Estimated by a model fitted to DFT

ditungsten boride (101)/cerium (001) interface / ML-estimated r2SCAN+rVV10 (remark: this method has passed no lab check, and failed one on pairs that react) / ideal work of separation: 3.88 J m-2
Cmce gallium (100) covered by Pmmn TaNi$_3$ (100) / ML-estimated r2SCAN+rVV10 / ideal work of separation: 3.32 J m-2
R$\bar{3}$m GST124 (0001) covered by Ama2 Sr$_2$GeSe$_4$ (010) / ML-estimated r2SCAN+rVV10 / ideal work of separation: 0.31 J m-2
Cmcm SrSn (111) covered by P4/nmm Ta$_2$Se (001) / ML-estimated r2SCAN+rVV10 / ideal work of separation: 0.62 J m-2